Machine-learning estimates, not calculations

Ag2ZnSnS4(001) [I-42m]/SmSI(0001) [R-3m] by surrogate r2SCAN+rVV10 → work of interfacial separation 0.3 J m-2
P-3m1 Co2AlSi2(11-20) on Pm-3m VIr3(111) by surrogate r2SCAN+rVV10 → work of interfacial separation 4.4 J m-2
LaPb3(111) [Pm-3m]/PtIn2(111) [Fm-3m] by surrogate r2SCAN+rVV10 → work of interfacial separation 1.3 J m-2
YGe3(010) [Cmcm]/SrPd2(100) [Fd-3m] by surrogate r2SCAN+rVV10 → work of interfacial separation 2.9 J m-2
Sr(10-10) [P63/mmc]/IrO2(110) [P42/mnm] by surrogate r2SCAN+rVV10 → work of interfacial separation 3.8 J m-2
Co(111) [Fm-3m]/CaZn2As2(0001) [P-3m1] by surrogate r2SCAN+rVV10 (remark: this method failed a lab check: work of separation) → work of interfacial separation 1.9 J m-2
I4/mmm ZrAl3(101) on Ia-3 Mg3P2(110) by surrogate r2SCAN+rVV10 (remark: this method failed a lab check: work of separation) → work of interfacial separation 1.5 J m-2
R-3m HgIn(10-14) on P4/nmm AcOCl(001) by surrogate r2SCAN+rVV10 (remark: this method failed a lab check: work of separation) → work of interfacial separation 0.3 J m-2
Co2AlSi2(0001) [P-3m1]/Al(111) [Fm-3m] by surrogate r2SCAN+rVV10 → work of interfacial separation 2.1 J m-2
P6/mmm LaGa2(10-12) on P21212 Pd7Se4(010) by surrogate r2SCAN+rVV10 → work of interfacial separation 2.8 J m-2
NbN(100) [Fm-3m]/SrSe(100) [Fm-3m] by surrogate r2SCAN+rVV10 (remark: this method failed a lab check: work of separation) → work of interfacial separation 0.7 J m-2
Fd-3m LaNi2(110) on Pm-3m HoTl(100) by surrogate r2SCAN+rVV10 → work of interfacial separation 2.9 J m-2